ML-r2SCAN+rVV10 gives TiSi2 (010) [Cmcm] on a proustite Ag3AsS3 (11-20) substrate (remark: this method failed a lab check) a work of separation (WoS) of 1.91 J/m2.

ML-r2SCAN+rVV10 predicts that I41/amd Sn(110) on P63/mmc Mg(0001), fit 4 (remark: this method failed a lab check) has a work of separation (WoS) of 1.25 J/m2.

ML-r2SCAN+rVV10 predicts that Fd-3m LaRu2(100) on Pnma TiSi(001) (remark: this method failed a lab check) has a work of separation (WoS) of 3.74 J/m2.

ML-r2SCAN+rVV10 predicts that hexagonal MoSe2 (0001) on an orthorhombic Bi2SiO5 (110) substrate (remark: this method failed a lab check) has a work of separation (WoS) of 0.30 J/m2.

ML-r2SCAN+rVV10 gives tetragonal Y2Ge2O7 (001) on a tetragonal Ba3SiO5 (112) substrate (remark: this method failed a lab check) a work of separation (WoS) of 1.34 J/m2.

ML-r2SCAN+rVV10 predicts that tetragonal Ba2Nb5O9 (001) on a tetragonal NaMgAs (001) substrate (remark: this method failed a lab check) has a work of separation (WoS) of 1.03 J/m2.

ML-r2SCAN+rVV10 gives cubic NaCl (100) on a 4H SiC (11-20) substrate (remark: this method failed a lab check) a work of separation (WoS) of 0.74 J/m2.

ML-r2SCAN+rVV10 gives cubic LaS (100) on a tetragonal CuMnAs (001) substrate (remark: this method failed a lab check) a work of separation (WoS) of 1.93 J/m2.

ML-r2SCAN+rVV10 predicts that hexagonal MoS2 (0001) on an orthorhombic La3TaO7 (001) substrate (remark: this method failed a lab check) has a work of separation (WoS) of 0.41 J/m2.

ML-r2SCAN+rVV10 predicts that δ-NbN (100) on a cubic LaS (100) substrate (remark: this method failed a lab check) has a work of separation (WoS) of 1.22 J/m2.

ML-r2SCAN+rVV10 predicts that tetragonal PbTiO3 (210) on a hexagonal ZnS (10-10) [4H polytype] substrate (remark: this method failed a lab check) has a work of separation (WoS) of 1.00 J/m2.

ML-r2SCAN+rVV10 gives cubic GaP (110) on a zinc-blende ZnTe (110) substrate (remark: this method failed a lab check) a work of separation (WoS) of 0.59 J/m2.

ML-r2SCAN+rVV10 gives orthorhombic SiS2 (100) on a monoclinic SrBi2O4 (100) substrate, lattice match 2 (remark: this method failed a lab check) a work of separation (WoS) of 0.15 J/m2.

ML-r2SCAN+rVV10 gives hexagonal Pd2Ge (11-21) on a rhombohedral Bi2Se3 (0001) substrate (remark: this method failed a lab check) a work of separation (WoS) of 0.73 J/m2.

ML-r2SCAN+rVV10 predicts that cubic ErSb (100) on a fcc Al (111) substrate (remark: this method failed a lab check) has a work of separation (WoS) of 1.12 J/m2.

ML-r2SCAN+rVV10 gives Pnma PtSi(101) on I4/mmm TaNi2(110) (remark: this method failed a lab check) a work of separation (WoS) of 3.85 J/m2.

ML-r2SCAN+rVV10 predicts that monoclinic TaON (100) on a cubic Li3Sb (110) substrate (remark: this method failed a lab check) has a work of separation (WoS) of 1.49 J/m2.

ML-r2SCAN+rVV10 predicts that tetragonal ZrO2 (001) on a trigonal AgScSe2 (10-12) substrate, lattice match 4 (remark: this method failed a lab check) has a work of separation (WoS) of 0.97 J/m2.

ML-r2SCAN+rVV10 predicts that hexagonal Mg (0001) on a rhombohedral BaSiF6 (10-10) substrate (remark: this method failed a lab check) has a work of separation (WoS) of 0.24 J/m2.

ML-r2SCAN+rVV10 predicts that cubic LaSe (100) on a tetragonal Rb2CaH4 (001) substrate (remark: this method failed a lab check) has a work of separation (WoS) of 0.36 J/m2.

ML-r2SCAN+rVV10 gives rhombohedral KYS2 (10-14) on a trigonal HfS2 (0001) substrate (remark: this method failed a lab check) a work of separation (WoS) of 0.32 J/m2.

ML-r2SCAN+rVV10 gives tetragonal YPO4 (100) on a chalcopyrite AgAlTe2 (101) substrate (remark: this method failed a lab check) a work of separation (WoS) of 0.58 J/m2.

ML-r2SCAN+rVV10 gives trigonal CaCd2As2 (0001) on a cubic LaAlO3 (110) substrate (remark: this method failed a lab check) a work of separation (WoS) of 0.70 J/m2.

ML-r2SCAN+rVV10 predicts that CsCl-type NdCd (110) on an orthorhombic La4O4Se3 (100) substrate (remark: this method failed a lab check) has a work of separation (WoS) of 1.68 J/m2.